Machine-learning estimates, not calculations

P63/mmc PtSb(10-10) on R-3m KPrO2(10-14) / surrogate r2SCAN+rVV10 (remark: this method failed a lab check: work of separation) / ideal work of separation (W_sep) 0.57 J/m²
Ag(100) on top of Nb2Se(001) / surrogate r2SCAN+rVV10 / ideal work of separation (W_sep) 1.3 J/m²
NbP(103) on top of FePd(001) / surrogate r2SCAN+rVV10 / ideal work of separation (W_sep) 4.07 J/m²
I4/mcm Co2B(101) on P63/mmc Pr(0001) / surrogate r2SCAN+rVV10 / ideal work of separation (W_sep) 3.42 J/m²
P4/mmm MnIr(110) on Pnma GeSe(100) / surrogate r2SCAN+rVV10 (remark: this method failed a lab check: work of separation) / ideal work of separation (W_sep) 1.99 J/m²
WC(10-10) on top of Sb(01-15) / surrogate r2SCAN+rVV10 / ideal work of separation (W_sep) 1.59 J/m²
ScPd3(100) on top of Ba3V2O8(01-12) / surrogate r2SCAN+rVV10 (remark: this method failed a lab check: work of separation) / ideal work of separation (W_sep) 1.08 J/m²
Fm-3m YSb(100) on I-42d MgGeAs2(001) / surrogate r2SCAN+rVV10 (remark: this method failed a lab check: work of separation) / ideal work of separation (W_sep) 1.04 J/m²